Rough figures, taken from calculations and perturbed at random

- hexagonal La2O3, complex of Sr replacing a La atom and Zr substituting for La: approximate HSE06 (remark: the host may rearrange around Sr_La–Zr_La(-1)) ε(0/-1) − E_V 4.87 eV